Properties predicted by machine learning for real and hypothetical materials (not calculations).

Calculations on Fr₇K₄RbAl₄P₈ (space group #72) with ML-hybrid DFT (HSE06) yield a predicted bandgap of 1.50 eV.
Calculations on indium arsenide (110) with an YIr overlayer with ML-DFT (r2SCAN) yield an interfacial energy of -0.33 J/m^2.
With ML-r2SCAN on a learned potential's paths, we obtain for Zn diffusion via vacancies in zinc oxide (space group #225) (ion charge: 2, path: the easiest) a migration barrier of 0.87 eV.
With ML-r2SCAN+rVV10, we obtain for Y12AsPS5O5 (space group C2/m) a plasma frequency of 2.82 eV.
With an ML model of a dielectric-dependent hybrid + spin-orbit coupling, we obtain for the strontium germanate/Sr₀.₅Pb₀.₅Sn₀.₇₅Ge₀.₂₅O₃ heterojunction (substrate: SrTiO₃(001)) (remark: this method failed a lab check) a conduction band offset ΔEc (positive if lower in SrGeO₃) of 1.27 eV.
Calculations on an amorphous SiO₂–HfO₂ dielectric stack incorporating a layer of Lu–Eu–O with cation fractions of 75% Lu and 25% Eu with ML-DFT (r2SCAN) (remark: a learned potential made the glass; this method failed a lab check; the HfO2 is largely crystalline) yield a threshold-voltage change (ΔVTH) of -0.302 V.
Calculations on the (111) face of protactinium germanide (PaGe₃) (space group #221) with ML-DFT (r2SCAN) yield a vacuum work function of 3.85 eV.
With ML-r2SCAN+rVV10, we obtain for calcium magnesium phosphide (CaMg₂P₂) (space group #164) (remark: without LO-TO splitting) a highest Γ-point phonon frequency of 336 cm⁻¹.